# Properties predicted by machine learning for known or invented materials (not simulated directly)

MoSeS (R3m), Sb replacing Mo (Sb_{Mo}) / ML-r2SCAN+rVV10 with HSE06 band edges (remark: further charges may be stable) / transition level ε(0/1-) measured from the VBM: 0.33 eV